| Crystal | Method | Remark | Formation energy per atom (E_form) [eV per atom] |
|---|---|---|---|
| glassy LuTe (atomic ratio Lu:Te = 47:53) | ML-r2SCAN+rVV10 | a learned potential made the glass | -1.12 |
| glassy Ge–In–Zn–Ga–O (18.2 at.% Ge, 11.9 at.% In, 4.1 at.% Zn, 3 at.% Ga and 62.8 at.% O) | ML-r2SCAN+rVV10 | a learned potential made the glass | -1.76 |
| glassy boron (2.957 g/cm3) | ML-r2SCAN+rVV10 | a learned potential made the glass | 0.28 |
| glassy Ta–Sr–Bi–O (22 at.% Ta, 8.2 at.% Sr, 2.6 at.% Bi and 67.2 at.% O) | ML-r2SCAN+rVV10 | a learned potential made the glass | -3.05 |
| glassy Sn–Hf–Al–O (25.8 at.% Sn, 4.4 at.% Hf, 3.7 at.% Al and 66 at.% O) | ML-r2SCAN+rVV10 | a learned potential made the glass | -2.13 |
| amorphous Al22Se67Te11 | ML-r2SCAN+rVV10 | a learned potential made the glass | -0.39 |
| glassy CuSiOH (atomic ratio Cu:Si:O:H = 53:36:6:5, 1.671 g/cm3) | ML-r2SCAN+rVV10 | a learned potential made the glass | 0.09 |
| amorphous Fe76Ta15C3Mg6 | ML-r2SCAN | a learned potential made the glass | 0.15 |
| glassy Pb–Ti–Bi–La–O (17.3 at.% Pb, 11.5 at.% Ti, 7.8 at.% Bi, 4.5 at.% La and 58.8 at.% O) | ML-r2SCAN+rVV10 | a learned potential made the glass | -2.26 |
| glassy GeTeSeS (atomic ratio Ge:Te:Se:S = 22:23:18:37) | ML-r2SCAN+rVV10 | a learned potential made the glass | -0.13 |
| glassy Sc–Al–O–N (22.3 at.% Sc, 18.3 at.% Al, 56.4 at.% O and 3 at.% N) | ML-r2SCAN+rVV10 | a learned potential made the glass | -3.42 |
| glassy SiBN:H (5 at.% Si, 60 at.% B, 27 at.% N and 8 at.% H, 2.384 g/cm3) | ML-r2SCAN+rVV10 | a learned potential made the glass | -0.39 |
| glassy Y–Si–Hf–Ba–O (23.2 at.% Y, 5.4 at.% Si, 5.8 at.% Hf, 4.2 at.% Ba and 61.4 at.% O) | ML-r2SCAN+rVV10 | a learned potential made the glass | -3.67 |
| glassy Si–Mg–B–O–N (20.3 at.% Si, 14.6 at.% Mg, 5.7 at.% B, 50.5 at.% O and 8.9 at.% N) | ML-r2SCAN+rVV10 | a learned potential made the glass | -2.61 |
| glassy Al–B–O (34.8 at.% Al, 5.2 at.% B and 60 at.% O) | ML-r2SCAN+rVV10 | a learned potential made the glass | -3.13 |
| glassy Sr–Al–Ta–O (21.3 at.% Sr, 20 at.% Al, 2.2 at.% Ta and 56.6 at.% O) | ML-r2SCAN+rVV10 | a learned potential made the glass | -3.25 |
| amorphous W71B11Ge18 | ML-r2SCAN | a learned potential made the glass | 0.30 |
| amorphous Zn58N42 oxide | ML-r2SCAN+rVV10 | a learned potential made the glass | -1.44 |
| glassy Zr–Mg–La–O–N (30.6 at.% Zr, 7.9 at.% Mg, 2.9 at.% La, 29.3 at.% O and 29.3 at.% N) | ML-r2SCAN+rVV10 | a learned potential made the glass | -2.52 |
| glassy GeAsTeS (atomic ratio Ge:As:Te:S = 21:20:39:20) | ML-r2SCAN+rVV10 | a learned potential made the glass | -0.01 |
| melt-quenched amorphous CuSrP (atomic ratio Cu:Sr:P = 63:19:18) | ML-r2SCAN | a learned potential made the glass | -0.25 |
| melt-quenched amorphous BaCu (atomic ratio Ba:Cu = 55:45, 2.518 g/cm3) | ML-r2SCAN+rVV10 | a learned potential made the glass | 0.06 |
| amorphous Fe76B10Ni14 | ML-r2SCAN | a learned potential made the glass | 0.07 |
| glassy GeSiTeS (atomic ratio Ge:Si:Te:S = 49:21:7:23) | ML-r2SCAN+rVV10 | a learned potential made the glass | -0.03 |
| amorphous Si55La38Nb7 oxide | ML-r2SCAN+rVV10 | a learned potential made the glass | -3.30 |
| glassy SiC:H (26 at.% Si, 17 at.% C and 57 at.% H, 2.104 g/cm3) | ML-r2SCAN+rVV10 | a learned potential made the glass | 0.02 |
| glassy Si–Zr–O–N (30.2 at.% Si, 7.1 at.% Zr, 38.9 at.% O and 23.8 at.% N) | ML-r2SCAN+rVV10 | a learned potential made the glass | -2.27 |
| glassy Ti–Zn–Nb–O (21.5 at.% Ti, 9.7 at.% Zn, 4.7 at.% Nb and 64.2 at.% O) | ML-r2SCAN+rVV10 | a learned potential made the glass | -2.90 |
| glassy Al–Ga–O (26 at.% Al, 14 at.% Ga and 60 at.% O) | ML-r2SCAN+rVV10 | a learned potential made the glass | -2.78 |
| melt-quenched amorphous WZrB (atomic ratio W:Zr:B = 72:17:11) | ML-r2SCAN | a learned potential made the glass | 0.25 |
| amorphous Ta40La52H8 at 2.660 g/cm³ | ML-r2SCAN+rVV10 | a learned potential made the glass | 0.32 |
| melt-quenched amorphous ZnNbSi (atomic ratio Zn:Nb:Si = 57:29:14) | ML-r2SCAN | a learned potential made the glass | -0.07 |